Estimated by a model fitted to DFT

| crystal | space group | system | method | remark | thermodynamic charge transition level (-4/-6) from the valence band [eV] |
|---|---|---|---|---|---|
| HfO2 | Pca21 | W substituting for Hf beside a W atom occupying a Hf site | ML-HSE06 | shallow levels aren't counted | 5.55 |